Estimates, from a fitted model

The ML-estimated band gap of Ca₀.₁Mg₁.₉Ge, for what it's worth, is 0.77 electronvolts.